Estimates, from a fitted model

Columns: ML-estimated lattice thermal conductivity [W/(m K)]; ML-estimated shear modulus G [GPa]; ML-estimated bulk modulus [GPa]
NbCoPb: 6.6 65 141
Sb2TeBr: 0.76 12.8 32.8
AgCeTe2: 0.9 20.5 47.1
FeIn2Te: 1.5 23.8 51
Ge0.64Sn0.36S (Pnma, No. 62): 1.4 21.4 37.4
PrV3Cu4SeO10: 1.9 38.3 97
Ca5Be2Sb6: 1.7 26.9 46.8
PdAl3: 3.5 57 117
Ag3GeP7: 1.7 36.7 69
LaCu4As3 (P4/nmm): 1.9 41.0 91
SrNi2Sb2: 2.7 27.2 62
CaPd4.47In8Si0.53: 1.4 37.3 93
Li0.594Ag0.006Sn2As2: 2.3 22.6 41.7
Si3Os: 11 107 188
NdCo1.5732Cr0.1368As2: 3.7 54 92
CoSi0.95Ge0.05: 7.8 111 207